Estimates for ideal, clean interfaces

crystal	theory	remark	result
tetragonal CoGa3(100)/AlB2-type YSi2(10-10) junction	ML-predicted r²SCAN+rVV10	-	separation work 2.4 J/m2
D8m V5Si3(101)/orthorhombic Sc2Te3(001) junction	ML-predicted r²SCAN+rVV10	this method failed a lab check: work of separation	separation work 1.77 J/m2
tetragonal NiSi3P4(102)/ferroelectric orthorhombic HfO2(100) junction	ML-predicted r²SCAN+rVV10	-	separation work 0.7 J/m2
anti-ThCr2Si2-type Gd2BiO2(001)/perovskite YScO3(001) junction	ML-predicted r²SCAN+rVV10	this method failed a lab check: work of separation	separation work 1.82 J/m2
Cd(0001) deposited on Si-terminated CoSi(111) (FeSi type)	ML-predicted r²SCAN+rVV10	this method has passed no lab check, and failed one on pairs that react	ideal work of separation (W_sep) 1.85 J/m2
Pnma Sr2Sn(001) on Cmc21 Bi2SiO5(110)	ML-predicted r²SCAN+rVV10	-	separation work 1.92 J/m2
B2 TiRe(110)/hexagonal Ti(10-11) junction	ML-predicted r²SCAN+rVV10	-	separation work 4.94 J/m2
P63/mmc Mg(10-11) on R-3m BaSiF6(11-20)	ML-predicted r²SCAN+rVV10	this method failed a lab check: work of separation	separation work 0.46 J/m2
monoclinic Ba3P14(010)/rhombohedral MgCN2(01-12) junction	ML-predicted r²SCAN+rVV10	-	separation work 0.37 J/m2
β′-TaRu(101)/cubic Yb(110) junction	ML-predicted r²SCAN+rVV10	-	separation work 2.25 J/m2
hexagonal Zr5Si3(10-11)/trigonal TiTe2(0001) junction	ML-predicted r²SCAN+rVV10	-	separation work 1.68 J/m2
Fm-3m YB12(100) on Immm K2PtS2(011)	ML-predicted r²SCAN+rVV10	this method failed a lab check: work of separation	separation work 0.31 J/m2